# Output of a DFT surrogate for materials that may not exist (not simulated directly)

With an ML model of a learned potential, we obtain for a-Ga0.39Se0.36As0.13Sb0.12 a ρ_mass of 4.90 g/cc. With an ML model of a learned potential, we obtain for amorphous As70Ti20Al7Ta3 oxide a ρ_mass of 3.72 g/cc.